Surrogate-model predictions

A N_i-Y_Hf pair in m-HfO2 was studied in surrogate HSE, where its binding energy (energy cost of separating the pair) for neutral defects equals 2.6 eV.

A Cl_i-C_O pair in sapphire (Al2O3) was studied in estimated HSE, where its binding energy (energy cost of separating the pair) for C_O (q = -1) + Cl_i (q = 0) ⇌ (C_O–Cl_i) (q = -1) equals 1.84 eV.